Estimates for ideal, clean interfaces

Task: estimate the surrogate r2SCAN+rVV10 result for tetragonal SrS₂(112) on cubic PtAs₂(100).
Answer: ideal work of separation (W_sep) 0.87 J m⁻²

Q: What does surrogate r2SCAN+rVV10 give for Cc Cu2SnS3(010) on F-43m GaP(110)?
A: The ideal work of separation (W_sep) is 1.72 J m⁻².

Task: estimate the surrogate r2SCAN+rVV10 result for Fm-3m Au(111) on Fm-3m Ni(110).
Answer: ideal work of separation (W_sep) 3.25 J m⁻²

Q: What does surrogate r2SCAN+rVV10 give for orthorhombic AlGaN₂(010) [wurtzite (10-10)] on monoclinic ZnWO₄(010)?
A: The ideal work of separation (W_sep) is 1.66 J m⁻².